# Estimates from a network trained on simulations for real and hypothetical materials

[ML-r²SCAN] Ba2BTaO6 (space group P2_1/c, no. 14): electron Fröhlich coupling constant = 3.48
[ML-r²SCAN] VRb3O4 (space group P-4n2, no. 118): electron Fröhlich coupling constant = 7.7
[ML-r²SCAN] La4SrRa3B12O28 (space group P-1, no. 2): electron Fröhlich coupling constant = 10.2
[ML-r2SCAN+rVV10 and r2SCAN] C12H7N2O7Pr (space group Cc): electron Fröhlich coupling constant = 4.9
[ML-r2SCAN+rVV10 and r2SCAN] In6Li4Se11 (space group C2, no. 5): electron Fröhlich coupling constant = 0.70
[ML-r²SCAN] SrMgF4 (space group P21/c): electron Fröhlich coupling constant = 5.0
[ML-r²SCAN] Bi2BeO4 (space group I4_1, no. 80): electron Fröhlich coupling constant = 2.23
[ML-r²SCAN] Zn2Al8P8SeS (space group Pmmm, no. 47): electron Fröhlich coupling constant = 0.45
[ML-r²SCAN] Au3PTe2S2 (space group P2_1, no. 4): electron Fröhlich coupling constant = 0.284
[ML-r²SCAN] Nb2ZnHg3O9 (space group P-3m1, no. 164): electron Fröhlich coupling constant = 1.46
[ML-r²SCAN] GaInMgS4 (space group Imma, no. 74): electron Fröhlich coupling constant = 0.60
[ML-r2SCAN+rVV10 and r2SCAN] Y2CaTe4 (space group Pnma, no. 62): electron Fröhlich coupling constant = 1.18
[ML-r2SCAN+rVV10 and r2SCAN] AuMgInO3 (space group Cm): electron Fröhlich coupling constant = 0.84
[ML-r²SCAN] HoOF (space group P4/nmm, no. 129): electron Fröhlich coupling constant = 2.97
[ML-r²SCAN] Nb2Sr4O9 (space group P6_3/m, no. 176): electron Fröhlich coupling constant = 5.0
[ML-r²SCAN] W2BiSmO9 (space group Pnma, no. 62): electron Fröhlich coupling constant = 3.9